Machine-learning estimates, not calculations

wurtzite GaN, As_{N}–Y_{Ga} center by ML-HSE06 hybrid DFT => binding energy (positive if they attract) (As_N(+1) + Y_Ga(0) → As_N–Y_Ga(+1)) -0.16 eV